# ML estimates for materials that may not exist

With ML-r2SCAN+U+rVV10, we obtain for Ga2AcI8 in C2/m a mean electron effective mass of 0.93 electron masses.
Calculations on the Ga0.625In0.375As/In0.375Al0.5Ga0.125As interface (substrate: In0.0625Ga0.9375As(001)) with ML-HSE06 with spin–orbit coupling (remark: this method failed a lab check) yield an electron barrier from the first layer into the second of 0.49 eV.